Approximate values from a learned model for possibly hypothetical materials (not simulated directly)

When tetragonal LaBiAu2O2I2 (No. 99) is calculated with ML-r²SCAN, the ε(0) is 30.2. When monoclinic RbPaSBr4 (No. 5) is calculated with ML-r2SCAN+rVV10, the conduction-band effective mass is 28 m_e. When an IrGa/GaN(10-10) stack is calculated with ML-r²SCAN, the specific interfacial energy is 1.24 J m-2. When Yb2Pt3Ga9 (C2/c) is calculated with ML-r²SCAN, the ΔHf is -0.74 eV per atom. When CrIn on amorphous SiO2 is calculated with ML-r²SCAN (remark: a learned potential made the glass), the unrelaxed work of separation is 0.07 J m-2. We ran ML-HSE06 + SOC on the ZnCdSe (56.25% Zn)/ZnTe heterojunction grown on Zn0.875Cd0.125Se(001) (remark: this method failed a lab check) and found that its conduction band offset of ZnTe with respect to Zn0.5625Cd0.4375Se is 1.05 eV. We ran ML-HSE06 + SOC on the Al0.625Ga0.375As0.25P0.75/In0.5Al0.3125Ga0.1875P heterojunction grown on GaAs(001) (remark: this method failed a lab check) and found that its conduction band offset of In0.5Al0.3125Ga0.1875P with respect to Al0.625Ga0.375As0.25P0.75 is 0.28 eV. We ran ML-r2SCAN on a learned potential's paths on interstitial cobalt (Co_i) diffusion in thiospinel ZnCo2S4 (ion charge: 1, path: the easiest) and found that its E_mig is 0.96 eV. We ran ML-r2SCAN, quasi-harmonic to first order on tetragonal YHfCuIr (No. 99) and found that its direction-averaged linear expansion coefficient αL(300 K) computed with the r2SCAN functional is 10.1 10⁻⁶/K. When Hf2RuIn (P4/mmm) is calculated with ML-r²SCAN, the modulus of rigidity is 55 GPa. We ran ML-r²SCAN on Zr3Sc10Ga9Fe6 (Pm) and found that its electron-phonon resistivity at 300 K is 153 micro-ohm cm. When the hexagonal Nb4AlC3(0001)/CdSb-type ZnAs(010) interface is calculated with ML-r2SCAN+rVV10 (remark: this method failed a lab check), the W_sep is 2.82 J m-2. We ran ML-r2SCAN+rVV10 with HSE06 band edges on La(001) on top of scheelite-structured CaMoO4(112) and found that its Schottky barrier height for electrons is 0.45 eV. We ran ML-r²SCAN on monoclinic Ba3Y3Nb3Al2Mo3 (No. 12) and found that its plasma energy is 2.20 eV. When orthorhombic InPtIr (No. 63) is calculated with ML-r²SCAN, the modulus of rigidity is 72 GPa. When TiNi3 on InAlAs2(110) is calculated with ML-r²SCAN, the specific interfacial energy is 1.13 J m-2. When rhombohedral As2Te2S (No. 166) is calculated with ML-HSE06+D3, the predicted band gap is 0.87 eV. We ran ML-r2SCANh on Ba3PdAs2 (Pnma) (remark: without LO-TO splitting) and found that its highest phonon wavenumber at q = 0 (without LO–TO splitting) is 177 cm⁻¹. We ran ML-r²SCAN on orthorhombic Zr3Be5(100) (No. 45) and found that its r²SCAN ΔE_ads(S) is -3.82 eV. We ran ML-r²SCAN on a dilute Cu dopant in β-W and found that its impurity solution energy relative to its pure element is 1.23 eV. We ran ML-r2SCAN with HSE06 band edges on a ZrAl3/ZnO(10-10) stack (remark: this method failed a lab check) and found that its Schottky barrier height for electrons is -0.35 eV. We ran an ML model of a dielectric-dependent hybrid + SOC on the Ba0.5Pb0.5Zr0.5Sn0.5O3/BaSnO3 heterojunction grown on BaZr0.5Sn0.5O3(001) (remark: this method failed a lab check) and found that its conduction band offset of BaSnO3 with respect to Ba0.5Pb0.5Zr0.5Sn0.5O3 is -2.40 eV. We ran ML-r²SCAN on Al2O3 with a crystalline TiVN2 overlayer, with 2 interfacial O atoms per nm² (remark: a learned potential made the glass; this method failed a lab check) and found that its metal gate effective work function is 4.75 eV. We ran ML-r²SCAN on orthorhombic Al7Ga2FeRu3 (No. 26) and found that its ΔHf is -0.46 eV per atom.